According to ML-r2SCAN+U+rVV10, K2MoBr2At4 [I4/mmm, no. 139] has an electron density-of-states effective mass of 1.72 m_0.

According to ML-r2SCAN+rVV10, GdSbBr6 [C2, no. 5] has an electron density-of-states effective mass of 22.8 m_0.

According to ML-r2SCAN+rVV10, Ba3Ta4C2Se3O23 [P21/c] has an electron density-of-states effective mass of 4.2 m_0.

At the ML-r2SCAN+U+rVV10 level, Co(SeH)Br [P63mc] shows an electron density-of-states effective mass of 11.9 m_0.

According to ML-r2SCAN meta-GGA, RaPt(SO4)2 [C2/m] has an electron density-of-states effective mass of 6.4 m_0.

At the ML-r2SCAN+rVV10 level, NaLiGd2Cl8 [Cmmm] shows an electron density-of-states effective mass of 29 m_0.

At the ML-r2SCAN meta-GGA level, Li4LaRh3O8 [R-3m, no. 166] shows an electron density-of-states effective mass of 2.42 m_0.

At the ML-r2SCAN meta-GGA level, KBiNiTeO6 [Pc, no. 7] shows an electron density-of-states effective mass of 1.54 m_0.

At the ML-r2SCAN+rVV10 level, Ba9Y2Pt4Se10 [C2] shows an electron density-of-states effective mass of 1.79 m_0.

At the ML-r2SCAN+rVV10 level, CsNaO [Cmce, no. 64] shows an electron density-of-states effective mass of 0.43 m_0.

At the ML-r2SCAN+rVV10 level, C12H8S4 [P-1, no. 2] shows an electron density-of-states effective mass of 4.0 m_0.

At the ML-r2SCAN meta-GGA level, Rb2Al2H2O3 [C2/m, no. 12] shows an electron density-of-states effective mass of 0.79 m_0.

At the ML-r2SCAN+rVV10 level, BaAl2SnS6 [C2/c, no. 15] shows an electron density-of-states effective mass of 0.53 m_0.

At the ML-r2SCAN+rVV10 level, TlMgInBr6 [P312] shows an electron density-of-states effective mass of 1.37 m_0.

At the ML-r2SCAN meta-GGA level, SrMgSF2 [P4mm, no. 99] shows an electron density-of-states effective mass of 0.42 m_0.

At the ML-r2SCAN+rVV10 level, BaCaMgP2 [Cmc21, no. 36] shows an electron density-of-states effective mass of 0.43 m_0.